1. RbTaB₂O₆ (space group Pmn2₁): ML-r²SCAN + SOC spin splitting of the valence band 0.0 meV